# Learned estimates of DFT results for real and hypothetical materials (not simulated directly)

Task: estimate the ML-r2SCAN result for BaScInTe3 (Fmm2).
Answer: lattice contribution to the thermal conductivity at 300 K (directional average, single isotope per element, r2SCAN + BTE) 0.59 W/m·K